These calculated values have been blurred a little, so none is exact

1. wurtzite GaN, Mg on Ga's site next to O on N's site: approximate HSE06 binding energy (positive if they attract) (Mg_Ga(-1) + O_N(+1) → Mg_Ga–O_N(0)) 0.67 eV
2. Hf0.5Zr0.5O2 in hafnia's polar orthorhombic form, with Hf and Zr in alternate (001) planes, La at a site normally held by Hf and Y occupying one Zr site on neighbouring sites: approximate HSE06 binding energy (positive if they attract) (La_Hf(-1) + Y_Zr(-1) → La_Hf–Y_Zr(-2)) -0.2 eV